Estimated by a model fitted to DFT

When the Zn–Sr complex (Zn(C)–Sr(C)) in 4H-SiC (P63mc) is calculated with ML-predicted HSE06, the E_bind for (Sr(C)–Zn(C))^- from Sr(C)^0 + Zn(C)^- (positive = bound) is 1.71 eV.

When the Co–Sb complex (Co(i)–Sb(Ge)) in Ge is calculated with ML-predicted HSE06, the E_bind for (Sb(Ge)–Co(i))^0 from Sb(Ge)^+ + Co(i)^+ + 2 e⁻ (positive = bound) is -0.15 eV.

When the W–Si complex (W(Hf)–Si(Hf)) in orthorhombic HfO2 (Pca21) is calculated with estimated HSE06, the E_bind for (Si(Hf)–W(Hf))^3+ from Si(Hf)^+ + W(Hf)^2+ (positive = bound) is 0.35 eV.

When the P–As complex (P(Al)–As(Al)) in AlN is calculated with ML-estimated HSE06, the E_bind for EF at the CBM (positive = bound) is 0.2 eV.

We ran surrogate HSE06 on In on Ga's site next to interstitial F in β-Ga2O3 (C2/m) and found that its E_bind for neutral defects (positive = bound) is 0.13 eV.

We ran ML-estimated HSE06 on the Sc–P complex (Sc(Hf)–P(O)) in monoclinic ordered Hf0.5Zr0.5O2 (Pc) (ordered alloy) and found that its E_bind for (P(O)–Sc(Hf))^0 from P(O)^+ + Sc(Hf)^- (positive = bound) is 0.5 eV.

When a vacancy of Al next to interstitial Co in θ-Al2O3 (C2/m) is calculated with surrogate HSE06, the E_bind for neutral defects (positive = bound) is 9.25 eV.

When the Na–C complex (Na(i)–C(N)) in GaN is calculated with ML-predicted HSE06, the E_bind for EF at the VBM (positive = bound) is -0.13 eV.

When the Hf–Cd complex (Hf(Zr)–Cd(Zr)) in m-ZrO2 is calculated with ML-estimated HSE06, the E_bind for neutral defects (positive = bound) is 0.06 eV.

We ran ML-HSE06 on the Te–Si complex (Te(O)–Si(Zn)) in ZnO and found that its E_bind for (Si(Zn)–Te(O))^2+ from Si(Zn)^2+ + Te(O)^0 (positive = bound) is -0.13 eV.

We ran ML-HSE06 on the Be–Sc complex (Be(i)–Sc(Si)) in beta-Si3N4 (P63/m) and found that its E_bind for (Sc(Si)–Be(i))^- from Sc(Si)^- + Be(i)^0 (positive = bound) is 0.55 eV.

We ran estimated HSE06 on the F–Zr complex (F(i)–Zr(Ga)) in GaP and found that its E_bind for EF at midgap (positive = bound) is 0.92 eV.